These calculated values have been blurred a little, so none is exact

At the approximate r2SCAN level, vacancy-mediated Te_As (V_As partner), q = 0 in AlAs (zinc-blende) shows a hopping barrier for long-range diffusion (in all three dimensions) of 2.51 eV.
According to approximate HSE06, a vacant Si site immediately neighbouring a single F atom replacing O in α-quartz SiO2 (remark: the host may rearrange around F_O(0)) has a charge-neutral pair binding energy of 5.48 eV.
At the approximate HSE06 level, the nearest-neighbour pair of Na on the Zn sublattice and the Ga_Zn substitutional defect in B4 ZnO (remark: a level of Na_Zn may be missing) shows a neutral complex dissociation energy of 3.01 eV.
According to approximate HSE06, the Hf_Si-V_N complex in β-Si3N4 has a transition level for -2/-3 relative to the VBM of 5.46 eV.
At the approximate HSE06 level, O on C's site next to Sn on C's site in C (space group Fd-3m) shows a E_C − ε(0/-1) of 2.24 eV.
According to approximate HSE06, a nearest-neighbor pair of an extra, interstitial H atom and substitutional Na on the Cu sublattice in cuprite Cu2O (remark: Na_Cu–H_i(-1) is lower with its parts further apart) has a E(0/-1) − E_VBM of 1.44 eV.
According to approximate r2SCAN, mobile interstitial Cu in the 0 charge state in bulk hexagonal BN (unpaired electrons: 1) has a rate-limiting migration barrier (within the (0 0 1) plane) of 0.68 eV.
According to approximate HSE06, a vacant Te site beside substitutional In on the Cd sublattice in zinc-blende CdTe has an association energy for In_Cd(+1) + v_Te(0) + 2 e⁻ → In_Cd–v_Te(-1) of 0.96 eV.
According to approximate HSE06, a vacant O site beside a Zr atom occupying a Sc site in cubic Sc2O3 (space group Ia-3) has a binding energy of the complex formed via Zr_Sc(+1) + v_O(+2) → Zr_Sc–v_O(+3) of -0.77 eV.
According to approximate r2SCAN, magnesium migration by the vacancy mechanism in AlN (space group P63mc) (wurtzite, on Al's site, paired with a vacancy of Al, charge -4) (remark: The guest and the vacancy have formal charges of one sign, so they may repel, and be kept together only by the definition) has a long-range migration barrier (within the (0 0 1) plane) of 2.31 eV.
At the approximate HSE06 level, substitutional Ti on the Al site directly beside C at a site normally held by O in α-Al2O3 shows a E(-1/-2) − E_VBM of 6.75 eV.
At the approximate HSE06 level, substitutional Ti on the Si sublattice next to interstitial C in 4H-SiC shows a binding energy for all-neutral constituents of 1.62 eV.
According to approximate HSE06, the nearest-neighbour pair of Na substituting for Zn and a vacancy on the S sublattice in zinc-blende ZnS has a binding energy for E_F pinned at the valence band's top of 1.14 eV.
According to approximate HSE06, Mg on Hf's site next to a vacancy of O in HfO2 (space group Pca21) (remark: the host may rearrange around Mg_Hf–v_O(+2)) has a ε(+2/0) measured down from the conduction band edge of 4.97 eV.
According to approximate HSE06, the nearest-neighbour configuration of Hf on the In sublattice and the N_O substitutional defect in bixbyite In2O3 has a binding energy for Hf_In(+1) + N_O(-1) → Hf_In–N_O(0) of 0.35 eV.
According to approximate HSE06, Cl on S's site next to a vacancy of S in tungstenite (WS2) (space group P63/mmc) has a E_B (neutral) of 0.83 eV.
According to approximate HSE06, a nearest-neighbor pair of Te on the As site and substitutional Sn on the In sublattice in CuAu-I ordered InGaAs2 (space group P-4m2) (an ordered alloy) has a binding energy, neutral complex from neutral partners of -0.4 eV.
According to approximate HSE06, the Be_Ga-Ge_Ga complex in wurtzite GaN has a binding energy for all-neutral constituents of 3.25 eV.
According to approximate HSE06, a nearest-neighbor pair of a H_i interstitial and a vacancy on the Hf site in zircon-type HfSiO4 (remark: v_Hf–H_i(-5) may not be converged; v_Hf(-4) may not be converged) has a pair binding energy (v_Hf(-4) + H_i(-1) → v_Hf–H_i(-5)) of -0.45 eV.
According to approximate HSE06, In migration by the interstitial mechanism in ZnTe (space group F-43m) (zinc-blende, charge +1) (remark: The lowest form's or the saddle's largest moves, in the smaller cell and then in HSE06, add up to over 0.8 Å, so HSE06's value is less sure) has a migration barrier (in all three dimensions) of 0.8 eV.
According to approximate HSE06, the nearest-neighbour pair of one Si atom in place of a host In atom and S on the P sublattice in zinc-blende InP has a stabilization energy of the pair in S_P(+1) + Si_In(+1) + e⁻ → S_P–Si_In(+1) of -0.25 eV.
At the approximate HSE06 level, the Ti_Mg substitutional defect in the first coordination shell of H at an interstitial site in MgO (space group Fm-3m) shows a transition level for +3/+2 relative to the VBM of 2.7 eV.
According to approximate HSE06, In on Sn's site next to a vacancy of O in rutile SnO2 has a binding energy evaluated at the conduction band's bottom of 0.33 eV.
According to approximate HSE06, H_int carrying total charge -1 in BAs (space group F-43m) (zinc-blende) has a diffusion barrier (in all three dimensions) of 1 eV.